Estimates for ideal, clean interfaces

ML-estimated r2SCAN+rVV10 predicts that Zr(0001) on ReB2(10−10) (rhenium diboride structure) (remark: this method has passed no lab check, and failed one on pairs that react) has a reversible work per unit area to separate the interface into two free surfaces of 5.5 J/m^2.
ML-estimated r2SCAN+rVV10 gives a film of fcc Rh(111) on cubic RuAl(111) a work per unit area to separate the interface into two free surfaces of 4.66 J/m^2.